compound & space group & system & functional & energy of formation [eV] \\
\hline
TaMnCo$_2$ & Fm$\bar{3}$m & neutral Co vacancy defect, cobalt chemical potential at its upper limit & ML-r2SCAN & 1.79 \\